Formula, Space group, Functional, Remark, Result
(11-20)-oriented NaBaB9O15 surface, "R3c, rhombohedral", ML-r²SCAN, -, IP 6.6 eV
ML WSe2 covered by a-Sm2O3, -, ML-r²SCAN with hybrid band edges, a learned potential made the glass; this method failed a lab check; 4f levels left out, "conduction band offset (CBO, the insulator minus the semiconductor) 2.5 eV"